Estimates for ideal, clean interfaces

At the surrogate r2SCAN+rVV10 level, a film of CoAl(110) [Pm-3m] on Zr5Al3C(10-10) [P6_3/mcm] shows a work of separation of 3.68 J/m². At the surrogate r2SCAN+rVV10 level, a film of YSe(100) [Fm-3m] on AgGaS2(101) [I-42d] (remark: this method failed a lab check: work of separation) shows a work of separation of 1.41 J/m². At the surrogate r2SCAN+rVV10 level, R3m CsGeI3(11-20) on I-42d CdSnAs2(110) shows a work of separation of 0.35 J/m². According to surrogate r2SCAN+rVV10, Imm2 Cu2SnTe3(010) on P-4m2 AlInAs2(112) [zincblende (110)] (remark: this method failed a lab check: work of separation) has a work of separation of 1.11 J/m². According to surrogate r2SCAN+rVV10, a film of TiAl(001) [P4/mmm] on Cu2ZnSnS4(001) [I-4] (remark: this method failed a lab check: work of separation) has a work of separation of 3.97 J/m². At the surrogate r2SCAN+rVV10 level, a film of BaNbO3(111) [Pm-3m] on PtSe2(0001) [P-3m1] shows a work of separation of 1.88 J/m². At the surrogate r2SCAN+rVV10 level, Pna21 CdP2(110) on R-3 ZnSnF6(01-12) shows a work of separation of 0.54 J/m². At the surrogate r2SCAN+rVV10 level, a film of Rh(111) [Fm-3m] on SrSn(001) [Cmcm] shows a work of separation of 2.41 J/m². According to surrogate r2SCAN+rVV10, a film of Ba2ZnAs2(010) [Ibam] on Ag2O(110) [Pn-3m] has a work of separation of 1.73 J/m². At the surrogate r2SCAN+rVV10 level, a film of BaNbO3(110) [Pm-3m] on ScAl3(111) [Pm-3m] shows a work of separation of 1.49 J/m². According to surrogate r2SCAN+rVV10, a film of Hf5Al3N(0001) [P6_3/mcm] on NbAu2(10-10) [P6/mmm] has a work of separation of 4.18 J/m². At the surrogate r2SCAN+rVV10 level, a film of LaRh2(110) [Fd-3m] on Nb3Sn(110) [Pm-3n] shows a work of separation of 5.36 J/m². At the surrogate r2SCAN+rVV10 level, a film of Ta2N(11-2-1) [P-31m] on NbIr(101) [P4/mmm] shows a work of separation of 4.61 J/m². At the surrogate r2SCAN+rVV10 level, a film of TmMg(110) [Pm-3m] on ZnTe(110) [F-43m] (remark: this method failed a lab check: work of separation) shows a work of separation of 1.64 J/m². At the surrogate r2SCAN+rVV10 level, the Sr(111)–YPO4(100) (zircon structure) interface (remark: this method failed a lab check: a work of adhesion's change between two substrates) shows a work of separation of 0.98 J/m². At the surrogate r2SCAN+rVV10 level, Cmcm YGe3(010) on I-42d CuInSe2(110) (remark: this method failed a lab check: work of separation) shows a work of separation of 1.67 J/m². At the surrogate r2SCAN+rVV10 level, a film of TiO(001) [C2/m] on Sn(110) [I4_1/amd] shows a work of separation of 1.62 J/m². According to surrogate r2SCAN+rVV10, a film of ZrTe2(0001) [P-3m1] on TiSi2(001) [Fddd] has a work of separation of 0.78 J/m². According to surrogate r2SCAN+rVV10, a film of Hf(10-11) [P6_3/mmc] on Rh2P(110) [Fm-3m] has a work of separation of 4.22 J/m². At the surrogate r2SCAN+rVV10 level, a film of Sr2Sn(100) [Pnma] on NiSi3P4(100) [I-42m] shows a work of separation of 1.63 J/m². At the surrogate r2SCAN+rVV10 level, a film of InGaP2(112) [P-4m2] [zincblende (110)] on CsPbBr3(110) [Pm-3m] shows a work of separation of 0.48 J/m². At the surrogate r2SCAN+rVV10 level, a film of Na(100) [Im-3m] on Cu2HgSiSe4(010) [Pmn2_1] (remark: this method failed a lab check: work of separation) shows a work of separation of 0.84 J/m². According to surrogate r2SCAN+rVV10, Fm-3m NbC(100) on P4/nmm SrHCl(001) (remark: this method failed a lab check: work of separation) has a work of separation of 0.34 J/m². According to surrogate r2SCAN+rVV10, a film of Co2B(101) [I4/mcm] on SmRh(100) [Pm-3m] has a work of separation of 4.14 J/m².